## Zr2Ag–ZnSe(001) interface
ML-DFT-r2SCAN results
interfacial energy σ: -0.57 J/m²

## Cmcm TaB(010) on Pnma TlF3(101)
ML-r2SCAN+rVV10 results
remark: this method failed a lab check
W_sep: 5.19 J/m²

## interface of Al0.8125Ga0.1875As0.9375P0.0625 with In0.5Al0.5As0.5625P0.4375, pseudomorphic on InP0.875Sb0.125(001)
ML-HSE06 + SOC results
remark: this method failed a lab check
valence-band offset (Al0.8125Ga0.1875As0.9375P0.0625 minus In0.5Al0.5As0.5625P0.4375): 0.11 eV

## V3Ir–BeTe(110) interface
ML-r2SCAN with HSE06 band edges results
remark: this method failed a lab check
Ec − EF at the interface: 1.68 eV